Crystal  Functional  Remark  Modulus of elasticity in tension [GPa]
amorphous Co42Ta32Zr11B15 alloy (at.%)  ML-r²SCAN  a learned potential made the glass; the modulus is about 15% above a fully relaxed glass's  160